Learned estimates of DFT results (not simulated directly):

(In2O3)0.333(SnO2)0.4(SiO2)0.267 glass; ML-r2SCAN+rVV10 (remark: a learned potential made the glass); mass per unit volume: 5.91 g cm⁻³
Y12Nb3Ag9Rh3W5 (Cmcm, No. 63); ML-r2SCAN; E_form: -0.24 eV atom⁻¹